This document contains no calculations or measurements, only machine-learned estimates of what each named method would give. Some random noise has been added.

The ML-HSE06 value of the binding energy (neutral pair from neutral constituents, energy released on pairing) for the Ni_{Ge}–Bi_{O} complex in tetragonal GeO₂ is about 3.48 eV.
The ML-HSE06 complex binding energy for neutral pair from neutral constituents (positive if bound) for a complex of O incorporated on the Si sublattice and interstitial H in zinc-blende Si0.5Ge0.5 (compositionally ordered alloy) is about 2.1 eV.
Checked the ML-HSE06 binding energy of the added interstitial for the nickel interstitial added to a vacant site bordered by one N in substitutional positions in silicon (remark: all defects neutral) and got 2.6 eV.
For substitutional beryllium at the interface of amorphous La0.6Al0.4O1.5 on Ge(001) (remark: an idealized interface; a learned potential made the glass), the ML-r2SCAN segregation energy (minimum dopant energy over interface sites minus its energy within the semiconductor) is -1.8 eV.
In this work, the binding energy E_b (isolated defects minus complex) for neutral defects for Cr on Mo's site next to Se on S's site in 2H-MoS2 (P63/mmc) at the ML-HSE06 level is -0.2 eV.
Note on the Li_i-C_i complex in cassiterite (O2Sn): Eb for neutral defects (> 0 is attractive) with ML-HSE06 is 1.0 eV.
In ML-HSE06, the Eb (isolated defects minus complex) for neutral pair from neutral constituents associated with an oxygen vacancy paired with a beryllium vacancy (V_O–V_Be) in bromellite (beryllium oxide) is about 6.51 eV.
At the ML-HSE06 level, the binding energy (positive if they attract) (between neutral defects) for a vacancy of Al next to Na on Al's site in zinc-blende AlAs (F-43m) is 1.09 eV.
The ML-r²SCAN+rVV10 relaxed work of separation for Ag(111) deposited over chlorine impurities at 7.1e14 cm⁻² on TiN(001) (remark: this method has passed no lab check, and failed one on pairs that react) is about 0.91 J/m^2.
The entry for Sr-terminated SrVO3(001) covered first with chlorine at a dose of 1.2e15 cm^-2 and then with Ga(010) (remark: this method has passed no lab check, and failed one on pairs that react) records the ML-r²SCAN+rVV10 impurity-modified work of separation as 1.0 J/m^2.
For a N–Pd defect pair (NGe–PdGe) in zinc-blende Si0.5Ge0.5 (F-43m, alloy in an ordered configuration), the binding energy (positive if they attract) (between neutral defects) at the ML-HSE06 level of theory is 1.20 eV.
System: the Zr–In complex (Zr_i–In_Si) in tetragonal ZrSiO4 (I41/amd, #141); functional: ML-HSE06; pair binding energy (positive if bound) for neutral pair from neutral constituents: 6.9 eV.
Turning to yttrium replacing silicon paired with ruthenium replacing germanium in zinc-blende SiGe (alloy with ordered site occupancy), the ML-HSE06 E_b for neutral defects (positive = bound) amounts to about 1.90 eV.
ML-HSE06 predicts the total cluster binding energy for a complex of one vacancy and two Ga and one C on adjoining lattice sites in germanium (remark: all defects neutral) to be 1.3 eV.
The ML-HSE06 value of the binding energy (positive if they attract) (between neutral defects) for the O–Nb complex (O(Ge)–Nb(i)) in diamond-cubic germanium (Fd-3m, cubic) is 3.1 eV.
The neutral-interstitial binding energy for an extra iron atom between lattice sites attached to the dopant-decorated vacancy Be2V in diamond cubic Si (Fd-3m, no. 227), according to ML-HSE06, is 2.17 eV.
We report the ML-HSE06 association energy (neutral defects, positive = bound) for a vacancy on the silicon sublattice next to vanadium substituting for silicon in zinc-blende Si<sub>0.5</sub>Ge<sub>0.5</sub> (atomically ordered alloy) as 2.5 eV.
The table lists the ML-r²SCAN+rVV10 work of separation (relaxed separated slabs minus the joined interface, per unit area, with the impurity on its preferred side) for the Cu(001)/Mo2C(111) stack with boron impurities at 8.2e14 cm⁻² between the layers (remark: this method has passed no lab check, and failed one on pairs that react) as 3.67 J/m^2.
